Surrogate-model predictions

With ML-predicted HSE06, we obtain for a complex of a Mn atom occupying a C site and a Fe_i interstitial in 4H-SiC (remark: shallow levels aren't counted) a ε(+2/+1) − E_V of 0.73 eV.
Calculations on Si on Hf's site next to interstitial vanadium (V, which isn't a vacancy) in monoclinic HfO2 [P21/c] with ML-predicted HSE06 hybrid DFT (remark: shallow levels aren't counted) yield a transition level above valence band (-2/-3) of 5.47 eV.
With ML-HSE06, we obtain for the Cr_i-H_i complex in diamond cubic Si (remark: shallow levels aren't counted) a +1/0 thermodynamic level (from VBM) of 0.24 eV.
Calculations on B on Al's site next to Li on Al's site in alpha-Al2O3 with estimated HSE06 (remark: shallow levels aren't counted) yield a (-1/-2) level measured from the valence band maximum of 2.01 eV.
With ML-predicted HSE06, we obtain for Ti on the Ga sublattice with the Ag_Ga substitutional defect as its nearest neighbour in β-Ga2O3 [C2/m] (remark: shallow levels aren't counted) a transition level above valence band (+2/+1) of 0.27 eV.
Calculations on Sc occupying one Zn site and Re substituting for Zn side by side in wurtzite ZnO with estimated HSE06 (remark: shallow levels aren't counted) yield a thermodynamic +4/+3 level above the valence band of 0.66 eV.